# A fitted model's guesses (not simulated directly)

Cs20Si9Ag2Te8Se [P-1]
functional: ML-r2SCAN+rVV10
conduction-band effective mass: 1.53 m_0

In-N-Te glass (36 at.% N and 9 at.% Te, balance In)
functional: ML-r2SCAN+rVV10
remark: a learned potential made the glass
tensile modulus: 66 GPa

Ca4IrZn [C2/c]
functional: ML-r²SCAN
predicted E_g: 0.00 eV

P4/nmm ZrS(001) on P4mm PbTiO3(100)
functional: ML-r2SCAN+rVV10 with HSE06 band edges
remark: this method failed a lab check
electron Schottky barrier: 0.28 eV

SnCo2Zr2Te [I-42d, No. 122]
functional: ML-r2SCAN+rVV10
predicted E_g: 1.25 eV

CoGa on Ge(001)
functional: ML-r2SCAN with HSE06 band edges
remark: this method failed a lab check
electron Schottky barrier: 0.57 eV

W [Im-3m], dilute Zn solute
functional: ML-r²SCAN
heat of solution with respect to the pure elemental solute: 1.23 eV

BaSrZnWO6 [I-4], temperature: 300
functional: ML-r²SCAN
isotope-pure κ_ph at T = 300 K, averaged over directions (BTE, r2SCAN): 1.87 W/m-K

KMgTaO4·6H2O [Pmn21, No. 31]
functional: ML-HSE06
predicted E_g: 6.33 eV

GaLaBa2Se5 [P-1, No. 2], As incorporated on the Se sublattice
functional: ML-r2SCAN+rVV10 with HSE06 band edges
remark: further charges may be stable
transition level ε(+1/0) measured from the VBM: 0.73 eV

Ti10Ge3P2Os9Ru6 [P-3m1], Ti migration by the vacancy mechanism, charge: -2, path: the easiest
functional: ML-r2SCAN+rVV10 on a learned potential's paths
E_m: 2.37 eV

Sc(0001) on CaZrO3(001)
functional: ML-r2SCAN+rVV10 with HSE06 band edges
electron Schottky barrier: 0.70 eV